Estimates, from a fitted model

For each compound: ML-estimated band gap [eV]; ML-estimated volume per atom [Å³]; ML-estimated coefficient of linear thermal expansion [10⁻⁶/K]; ML-estimated bulk modulus [GPa]
Ba₃SiSb₂Se₈ is 1.40 30.1 16.6 31
Zn0.95Co0.05OP0.04 is 3.35 12.07 6.1 140
Ga2SeS4 is 2.38 22.7 14.4 26
MoNa2O13Si3Sr3 is 3.54 13.77 12.2 79
Sr₂Nd₀.₅Y₀.₅TaO₆ is 4.69 14.47 8.3 140
InBi₄AsSe₉ is 0.68 27.1 15.4 43
YFe₂As₃O₁₂ is 2.47 12.78 5.9 90
Sn0.96In0.04Se2 is 1.14 25.9 11.7 32
Gd₄Si₃S₆O₆ is 3.89 17.14 9.4 90
GaN0.9997C0.0003 is 3.37 11.46 3.6 210
Cl5Cs0.4K1.6La (Pnma) is 6.67 30.2 31.1 20
BaLaAgSe2O is 2.42 24.0 14.1 58
Ga₁.₉₅Fe₀.₀₅O₃ is 4.46 10.50 6.5 190
Ca2O2(TeO3) is 4.32 12.80 10.9 120
MgSnSb₂ (I4̄2d, no. 122) is 0.70 33.6 4.9 44
ZnO₀.₉S₀.₁ is 2.93 12.78 5.6 130